Machine-learning estimates for possibly hypothetical materials.

Compound & Space group & Case & Method & Ionization potential (IP) [eV] \\
\hline
BeZn3S4 & Pmn21 & (010) surface & ML-r2SCAN+rVV10 & 6.4 \\
orthorhombic LaSeCl(001) slab & Pmmn & - & ML-r2SCAN+D4 & 6.7 \\